# Values estimated by a neural network for known or invented materials

Formula & Symmetry & System & Functional & Defect formation enthalpy ΔH$_f$ [eV] \\
\hline
Li$_2$YHfN$_3$ & #160 & neutral N vacancy defect ($\mathrm{Vac_{N}}$), N-rich conditions & ML-r2SCAN & 4.2 \\